Machine-learning estimates, not calculations

Task: estimate the ML-estimated HSE06 result for a chromium atom at an interstitial site beside carbon on the hafnium site in baddeleyite-type HfO2.
Answer: binding energy (positive if they attract) (C_Hf(0) + Cr_i(+4) → C_Hf–Cr_i(+4)) 2.37 eV

Q: What does estimated HSE06 give for the Li_i defect as a nearest neighbour of Cd on the Si sublattice in diamond cubic Si (Fd-3m)?
A: The binding energy for E_F pinned at the conduction band's bottom is 1.15 eV.

Q: What does surrogate HSE06 give for the Al_Si-O_i complex in α-quartz SiO2?
A: The binding energy (positive if they attract) (Fermi level at the conduction band's bottom) is -1.47 eV.

Q: What does estimated HSE06 give for Si substituting for Ge adjacent to the Ti-on-Ge substitution in Ge-I?
A: The complex binding energy with E_F at the conduction band's bottom is -0.01 eV.

Q: What does ML-HSE06 give for the V_Ga defect paired with substitutional Ag on the Zn site at nearest-neighbour distance in crystalline InGaZnO4, with Ga and Zn ordered in rows?
A: The binding energy (positive if they attract) (Ag_Zn(+1) + v_Ga(0) + h⁺ → Ag_Zn–v_Ga(+2)) is 1.4 eV.

Q: What does surrogate HSE06 give for the N_O-C_i complex in monoclinic ZrO2 (P21/c)?
A: The equilibrium binding energy at mid-gap is 2.5 eV.

Task: estimate the surrogate HSE06 result for the nearest-neighbour configuration of the Na_Zn substitutional defect and the Li interstitial in zinc-blende ZnS (F-43m).
Answer: association energy for Na_Zn(-1) + Li_i(+1) → Na_Zn–Li_i(0) 0.68 eV

Q: What does ML-HSE06 give for Y substituting for Ti next to interstitial Be in rutile TiO2?
A: The binding energy of the +1 complex is 0.09 eV.